compound  symmetry  case  theory  remark  result
TiSi/a-ZrO2 interface  -  -  ML-DFT (r2SCAN)  a learned potential made the glass; this method failed a lab check  effective work function 3.87 eV
hexagonal Fr6K3H3Se2O  P-6, no. 174  -  ML-DFT (r2SCAN)  -  shear modulus 7.2 GPa
Al0.25Ga0.75N/In0.25Al0.4375Ga0.3125N on GaN(0001)  -  -  ML-HSE06 with spin–orbit coupling  this method failed a lab check  hole barrier from the first layer into the second -0.18 eV
orthorhombic BiIn2S3(010) surface  Immm, no. 71  -  ML-DFT (r2SCAN)  -  work function 4.24 eV
monoclinic NaAlTi3O8  Cm, no. 8  neutral Va_Na, Na-rich  ML-DFT (r2SCAN)  -  defect formation energy 4.73 eV
GaMg9Cu3  C2/m  (010) surface  ML-RPBE  -  adsorption energy of H by RPBE -0.17 eV
tetragonal Sc5AgGa4  P4/mmm, no. 123  -  ML-DFT (r2SCAN)  -  plasma frequency 3.13 eV
Ac2Sc6CN  Amm2  neutral Sc vacancy, Sc-rich  ML-DFT (r2SCAN)  -  defect formation energy 2.12 eV
rhombohedral CaSn2(0001) surface  R-3m, no. 166  -  ML-DFT (r2SCAN)  -  work function 2.27 eV
hexagonal Re  P63/mmc, no. 194  Cu at infinite dilution  ML-DFT (r2SCAN)  -  heat of solution from its element 0.74 eV
BaSnO3/LaScO3 heterostructure (substrate: PbTiO3(001))  -  -  an ML model of a dielectric-dependent hybrid with spin–orbit coupling  this method failed a lab check  hole barrier from the first layer into the second -0.79 eV
monoclinic PtTh4Te4  C2/m, no. 12  -  ML-hybrid DFT (HSE06)  -  predicted band gap 0.00 eV
orthorhombic GeO2(010) surface  C2221, no. 20  from the bulk band edges  ML-DFT (r2SCAN)  -  ionization energy 10.04 eV
Al0.72Mg0.28O1.36 glass  -  -  ML-DFT (r2SCAN)  a learned potential made the glass  static dielectric constant 8.7
NaSbO3/SrTi0.25Ge0.75O3 heterostructure (substrate: CaSnO3(001))  -  -  an ML model of a dielectric-dependent hybrid with spin–orbit coupling  this method failed a lab check  electron barrier from the first layer into the second 1.64 eV
CsCl-type NdHg(100)/orthorhombic In4Se3(100) interface  -  -  ML-r²SCAN+rVV10  this method failed a lab check  work of separation 2.45 J/m²
orthorhombic ZnCdSi2Ag4Te4S4  Fmm2, no. 42  Va_Cd, in the growth that favours it most  ML-r²SCAN+rVV10 with HSE06 band edges  further charges may be stable  formation energy with Fermi level in mid gap 0.24 eV
Ti3Zn5As4Ir2Pd12  P-62m  -  ML-DFT (r2SCAN)  -  bulk modulus 166 GPa
orthorhombic TiBi2  Pnnm, no. 58  -  ML-r²SCAN+rVV10, quasi-harmonic to first order  -  mean linear thermal expansion at 300 K by r2SCAN 12.5 10⁻⁶/K
rhombohedral Ca2NiRh(11-20) surface  R3m, no. 160  -  ML-r²SCAN+rVV10  -  work function 3.03 eV
trigonal RaCeMn2O5  P-3m1, no. 164  -  ML-r²SCAN+U  -  energy of formation -2.75 eV/atom
NbAu2 on top of InAlAs2(001)  -  -  ML-r²SCAN with HSE06 band edges  this method failed a lab check  electron barrier 0.61 eV
cubic ZrRu(110)/SiC(110) (F-43m)  -  -  ML-r²SCAN+rVV10 with HSE06 band edges  this method failed a lab check  electron barrier 0.52 eV
tetragonal GdAu(213) surface  P4/mmm, no. 123  -  ML-DFT (r2SCAN)  -  work function 3.16 eV